Rough figures, taken from calculations and perturbed at random

## 4H-SiC [P63mc], B on C's site next to interstitial F
approximate hybrid DFT (HSE06) results
(0/2-) thermodynamic transition level above the valence band edge: 2.45 eV

## monoclinic HfO2 [P2_1/c, no. 14], complex of Hf-site Sc and O-site S
approximate hybrid DFT (HSE06) results
remark: S_O–Sc_Hf(+5) may not be converged; a level of S_O–Sc_Hf may be missing
(5+/3+) thermodynamic transition level above the valence band edge: 0.73 eV

## C [Fd-3m], As on C's site next to a vacancy of C
approximate hybrid DFT (HSE06) results
(+/0) thermodynamic transition level above the valence band edge: 0.8 eV

## baddeleyite (ZrO2), complex of O-site F and O-site Cl
approximate hybrid DFT (HSE06) results
(4+/2+) thermodynamic transition level above the valence band edge: 0.1 eV

## α-quartz SiO2, complex of Si-site Sn and Si-site Mg
approximate hybrid DFT (HSE06) results
remark: the host may rearrange around Mg_Si–Sn_Si(0)
acceptor ionization energy (0/-): 3.01 eV